| compound | space group | case | method | remark | result |
|---|---|---|---|---|---|
| amorphous Bi40Ga36Pb24 oxide | - | - | ML-r²SCAN+rVV10 | a learned potential made the glass | density (d) 7.39 g/cc |
| 57BaO-43TiO2 glass (mol%) | - | - | ML-r²SCAN+rVV10 | a learned potential made the glass | tensile modulus 52.6 GPa |
| PoO3 | R-3c | polonium diffusion via vacancies, ion charge: 1, path: the easiest | ML-r²SCAN on a learned potential's paths | - | migration energy barrier 2.25 eV |
| ordered Zn0.5Mg0.5Se | I-42d | - | ML-HSE | - | high-frequency dielectric constant 5.05 |
| YZr3O3N3 | I213 | - | ML-r²SCAN | - | estimated bandgap 2.56 eV |
| interface of In0.3125Al0.6875P with Al0.625Ga0.375P on GaAs(001) | - | - | ML-HSE06 with spin–orbit coupling | this method failed a lab check | hole barrier from the first layer into the second layer -0.14 eV |
| TiRh3 on ZnTe(001) | - | - | ML-r²SCAN with HSE06 band edges | this method failed a lab check | Schottky barrier to the conduction band 1.38 eV |
| Fe3ZnC(01-12) surface | R-3m | - | ML-DFT-LDA | - | electron work function 4.90 eV |
| bunsenite (NiO) | - | nickel self-interstitial | ML-HSE | further charges may be stable | (+/0) defect level above the top of the valence band 3.06 eV |
| Cs4Ga2BiSb3 | Cmcm | temperature: 300 | ML-r²SCAN+rVV10 | - | isotropic average of the lattice thermal conductivity tensor at 300 K without isotopic disorder (phonon Boltzmann equation, r2SCAN meta-GGA) 0.299 W m-1 K-1 |
| PtGe/F-terminated diamond(001) | - | - | ML-r²SCAN with HSE06 band edges | this method failed a lab check | Schottky barrier to the conduction band 1.71 eV |
| Pt3Os electrode on HfO2 | - | - | ML-r²SCAN | a learned potential made the glass | ideal work of separation with unrelaxed surfaces 1.60 J/m^2 |